ML estimates for possibly hypothetical materials (not calculations):

At the ML-DFT-r2SCAN level, HgIrF6 in C2/c shows an effective mass of a hole (m*h) of 9 m_0.
At the ML-HSE06 with spin-orbit coupling where it matters, averaged at 300 K, over all directions level, Si4AlC4P in P-62m shows a direction-averaged hole mass from HSE06 of 0.7 m_0.
At the ML-DFT-r2SCAN level, amorphous Si64Ta18Sr18 oxide (remark: a learned potential made the glass) shows a formation energy of -3.0 eV atom⁻¹.
At the ML-DFT-r2SCAN level, Tl in the Ru matrix (T = 750 K) shows an intergranular segregation free energy of -1.0 eV.
According to ML-DFT-HSE06, Tm2Ta2In4SiO15 (111) in Pnc2 (from the bulk band edges) (remark: 4f levels left out) has an E_vac − E_VBM of 5.7 eV.
According to ML-DFT-r2SCAN, amorphous SiO2/HfO2 with an oxide layer of 75% Ba and 25% Ca (remark: a learned potential made the glass; this method failed a lab check; the HfO2 is largely crystalline) has a Vth shift of -1.28 V.
According to ML-r2SCAN+D3, GeAsSe glass (atomic ratio Ge:As:Se = 3:19:78) (remark: a learned potential made the glass) has a formation energy of 0.0 eV atom⁻¹.
According to ML-DFT-r2SCAN, CaLaAgSe2S in I-42m has an E_f of -1.8 eV atom⁻¹.
At the ML-DFT-r2SCAN level, SnLaPd4In2 in P-6m2 shows a shear modulus G of 34 GPa.
According to ML-r2SCAN+rVV10 with HSE06 band edges, a cubic Co2MnSi(111) contact on cubic BP(110) (remark: this method failed a lab check) has a Schottky barrier height for electrons of 1.3 eV.
According to ML-DFT-r2SCAN, YCo5/GaSb(001) has an areal energy density of the interface of 0.5 J m⁻².
According to ML-DFT-r2SCAN, C2H6NI2 in P-1 has an estimated energy gap of 1.9 eV.